# Approximate values from a learned model for known or invented materials (not calculations)

At the ML-r2SCAN+rVV10 level, a (210) slab of orthorhombic HfPr2S5 (Pnma, orthorhombic) shows a surface energy of 0.85 J/m^2.

At the ML-r2SCAN+rVV10 level, Cd and Si on each other's sites in CdSiN2 (I-42d) (charge: 0) shows an E_f (close antisite pair) of 5.57 eV.

At the ML-r2SCAN+rVV10 level, rhombohedral As2GeS4 (R3m, rhombohedral) shows a hole mass of 0.54 m₀.

According to ML-r2SCAN+rVV10, the (111) surface of Ca3TeO6 (C2/c) has an ionization potential (IP) of 5.13 eV.